formula & symmetry & system & functional & remark & result \\
\hline
Cd$_2$P$_2$Se$_6$ & R$\bar{3}$, rhombohedral & - & ML-r2SCAN+rVV10 & without LO-TO splitting & highest zone-center phonon 473 cm⁻¹ \\
amorphous B oxynitride with 13% N & - & - & ML-r2SCAN meta-GGA & a learned potential made the glass & static dielectric constant 3.80 \\
MnSbTe$_2$ & R3, rhombohedral & - & ML-r2SCAN meta-GGA & - & plasma frequency 1.81 eV \\
Cd(H$_2$CO$_2$)$_2$ & C2/c, monoclinic & - & ML-r2SCAN and r2SCAN+rVV10 & - & static dielectric constant 5.00 \\
Ce$_3$Ge$_6$N$_{11}$ & F$\bar{4}$3m, cubic & neutral vacant N site, N-rich & ML-r2SCAN meta-GGA & - & formation energy 1.70 eV \\
BiAuW$_2$O$_8$ (bismuth gold tungsten oxide) & C2/m, monoclinic & - & ML-r2SCAN+rVV10 & - & formation energy -1.83 eV per atom \\
Sn$_6$Pd$_7$Pt$_9$W$_2$ intermetallic & P2$_1$/m, monoclinic & - & ML-r2SCAN meta-GGA & - & plasma frequency 2.73 eV \\
glassy silicon phosphorus boron oxynitride (Si$_{0.67}$P$_{0.21}$B$_{0.12}$O$_{0.629}$N$_{0.944}$) & - & - & ML-r2SCAN meta-GGA & a learned potential made the glass & static dielectric constant 6.48 \\
Ca$_3$Al$_3$SbSn$_2$O$_{14}$ & P321, trigonal & - & ML-r2SCAN meta-GGA & - & hole mass 6.3 m_e \\
K$_2$FeO$_2$Br$_4$ & C2/m, monoclinic & - & ML-r2SCAN+rVV10 & - & predicted band gap 1.09 eV \\
β-In0.25Ga1.75O3/β-Al0.5In0.5GaO3 on β-Al1.25In0.25Ga0.5O3(010) & - & - & an ML model of a dielectric-dependent hybrid + spin-orbit coupling & this method failed a lab check & hole barrier from the first layer into the second -0.25 eV \\
BaMg$_3$Cu$_8$Ge$_4$ (barium magnesium copper germanide) & Pmma, orthorhombic & (001) face & ML-RPBE & - & adsorption energy of CO by RPBE -0.45 eV \\
Rb4Ba7GeO11 & P1 & - & ML-HSE06 hybrid DFT & - & electronic permittivity 3.22 \\
RhGaSe & P213 & neutral Se vacancy, Se-rich & ML-r2SCAN meta-GGA & - & formation energy 3.01 eV \\
Mg3ZnO4 & Cm & N on O's site & ML-r2SCAN with HSE06 band edges & further charges may be stable & transition level above valence band (0/-1) 2.53 eV \\
PrSiSnTe4As & P-1 & - & ML-r2SCAN+rVV10 & - & hole mass 0.59 m_e \\
Gd$_2$TaO$_5$ (gadolinium tantalum oxide) & C2/m, monoclinic & - & ML-r2SCAN meta-GGA & - & static dielectric constant 19.9 \\
YMgNiPd intermetallic & F$\bar{4}$3m, cubic & - & ML-r2SCAN meta-GGA & - & plasma frequency 5.93 eV \\
Cu14Ag7PdPt2 & P21/m & - & ML-PBEsol + spin-orbit coupling & - & phonon-limited resistivity at 300 K 4.07 μΩ cm \\
glassy Se$_{0.59}$Ge$_{0.26}$Ti$_{0.15}$ & - & - & ML-r2SCAN meta-GGA & a learned potential made the glass & static dielectric constant 14.6 \\
amorphous Co72Ba17Y11 oxide & - & - & ML-r2SCAN+rVV10 & a learned potential made the glass & Young's modulus 73 GPa \\
rock salt-type TiN (001)/Zr (0001) interface & - & - & ML-r2SCAN+rVV10 & this method failed a lab check & work of separation 2.99 J/m² \\
LiNiSnO$_4$ (lithium nickel tin oxide) & Imma, orthorhombic & - & ML-r2SCAN+U & - & hole mass 1.96 m_e \\
Al3C2 & Cmcm & (001) surface & ML-r2SCAN+rVV10 & - & work function 3.64 eV \\